Predictions of a model fitted to DFT for real and hypothetical materials (not calculations).

When CuIn5Se8 (F-43m, No. 216) is calculated with ML-HSEsol, the estimated bandgap energy is 0.4 eV. When Mg2ScSbN4 (Pmn21) is calculated with ML-DFT (r2SCAN), the enthalpy of formation is -0.9 eV atom⁻¹.